Q: What does ML-r2SCAN+rVV10 shifted to the HSE06 gap give for Sr6V2H4W3O18 (Pnma)?
A: The long-wavelength limit of the optical refractive index n∞ is 2.06.

Task: estimate the ML-r2SCAN+rVV10 shifted to the HSE06 gap result for PdB2S4O16 (P-1, No. 2).
Answer: long-wavelength limit of the optical refractive index n∞ 1.64

Q: What does ML-r2SCAN+U+rVV10 shifted to the HSE06 gap give for K2VCl5 (Fmm2, No. 42)?
A: The long-wavelength limit of the optical refractive index n∞ is 1.71.

Task: estimate the ML-r2SCAN shifted to the HSE06 gap result for RaMoO4 (Pnma, No. 62).
Answer: long-wavelength limit of the optical refractive index n∞ 1.88

Q: What does ML-r2SCAN shifted to the HSE06 gap with spin–orbit coupling give for Pb2(PO4)Br (P21/c, No. 14)?
A: The long-wavelength limit of the optical refractive index n∞ is 2.06.

Task: estimate the ML-r2SCAN shifted to the HSE06 gap result for TlSnSb3Te3O16 (P-3, No. 147).
Answer: long-wavelength limit of the optical refractive index n∞ 2.01

Q: What does ML-r2SCAN+rVV10 shifted to the HSE06 gap give for La2Y3V5Se8S12 (P-1)?
A: The long-wavelength limit of the optical refractive index n∞ is 2.81.

Q: What does ML-r2SCAN shifted to the HSE06 gap give for Gd5Sb2O10I (C2/m, No. 12)?
A: The long-wavelength limit of the optical refractive index n∞ is 2.16.

Q: What does ML-r2SCAN shifted to the HSE06 gap give for U2Ga3Sn3Sb3O24 (Cm)?
A: The long-wavelength limit of the optical refractive index n∞ is 1.98.

Q: What does ML-r2SCAN+rVV10 shifted to the HSE06 gap give for C14H10FBr3O4 (P-1, No. 2)?
A: The long-wavelength limit of the optical refractive index n∞ is 1.79.

Task: estimate the ML-r2SCAN shifted to the HSE06 gap result for Ag2TlCd2F7 (I4/mmm, No. 139).
Answer: long-wavelength limit of the optical refractive index n∞ 1.69

Task: estimate the ML-r2SCAN shifted to the HSE06 gap result for CaScSi7N13 (P1, No. 1).
Answer: long-wavelength limit of the optical refractive index n∞ 2.04

Task: estimate the ML-r2SCAN+rVV10 shifted to the HSE06 gap result for Na2USn2S6 (C2/m, No. 12).
Answer: long-wavelength limit of the optical refractive index n∞ 2.84

Q: What does ML-r2SCAN+U shifted to the HSE06 gap give for trirutile V2WO6?
A: The long-wavelength limit of the optical refractive index n∞ is 2.47.

Q: What does ML-r2SCAN shifted to the HSE06 gap give for SrSi2O5 (P-1)?
A: The long-wavelength limit of the optical refractive index n∞ is 1.69.

Q: What does ML-r2SCAN shifted to the HSE06 gap give for LaScO3 (P63/mmc, No. 194)?
A: The long-wavelength limit of the optical refractive index n∞ is 1.97.

Q: What does ML-r2SCAN+rVV10 shifted to the HSE06 gap give for CaICl (P4/nmm, No. 129)?
A: The long-wavelength limit of the optical refractive index n∞ is 1.90.

Q: What does ML-r2SCAN shifted to the HSE06 gap give for Cu3TcGe3O11 (Pmma, No. 51)?
A: The long-wavelength limit of the optical refractive index n∞ is 2.09.

Task: estimate the ML-r2SCAN+rVV10 shifted to the HSE06 gap result for C12H4Ga2Br2Cl4 (C2/c, No. 15).
Answer: long-wavelength limit of the optical refractive index n∞ 1.90

Q: What does ML-r2SCAN+U shifted to the HSE06 gap give for ZnFeO(SbO4) (P212121, No. 19)?
A: The long-wavelength limit of the optical refractive index n∞ is 1.99.

Task: estimate the ML-r2SCAN+rVV10 shifted to the HSE06 gap result for B6H6N4S2 (P21/c, No. 14).
Answer: long-wavelength limit of the optical refractive index n∞ 1.85

Q: What does ML-r2SCAN+rVV10 shifted to the HSE06 gap give for BaSr4CaIn2Ga2P8 (Cc, No. 9)?
A: The long-wavelength limit of the optical refractive index n∞ is 2.91.

Task: estimate the ML-r2SCAN shifted to the HSE06 gap result for MgZrMo3O12 (Pna21, No. 33).
Answer: long-wavelength limit of the optical refractive index n∞ 1.86

Task: estimate the ML-r2SCAN+U shifted to the HSE06 gap result for SrBMnNbO6 (P1, No. 1).
Answer: long-wavelength limit of the optical refractive index n∞ 1.99

Q: What does ML-r2SCAN+rVV10 shifted to the HSE06 gap give for Sr2YScTe5 (Cm, No. 8)?
A: The long-wavelength limit of the optical refractive index n∞ is 2.74.

Q: What does ML-r2SCAN shifted to the HSE06 gap give for NiAlIO6 (P42nm, No. 102)?
A: The long-wavelength limit of the optical refractive index n∞ is 2.01.

Task: estimate the ML-r2SCAN+rVV10 shifted to the HSE06 gap result for C14H11Br2N3O2 (P-1).
Answer: long-wavelength limit of the optical refractive index n∞ 1.87

Task: estimate the ML-r2SCAN+U shifted to the HSE06 gap result for Li2V(PO4)F2 (Pnma, No. 62).
Answer: long-wavelength limit of the optical refractive index n∞ 1.64

Q: What does ML-r2SCAN+rVV10 shifted to the HSE06 gap give for C7H16Bi2O (P21212, No. 18)?
A: The long-wavelength limit of the optical refractive index n∞ is 1.89.

Q: What does ML-r2SCAN+rVV10 shifted to the HSE06 gap give for Ba7Y7VInCl7O18 (I4mm, No. 107)?
A: The long-wavelength limit of the optical refractive index n∞ is 1.89.

Task: estimate the ML-r2SCAN+U shifted to the HSE06 gap result for Mn2FeNiO6 (P21/c, No. 14).
Answer: long-wavelength limit of the optical refractive index n∞ 2.62

Task: estimate the ML-r2SCAN+U shifted to the HSE06 gap result for CoFeP2O7 (P1).
Answer: long-wavelength limit of the optical refractive index n∞ 1.72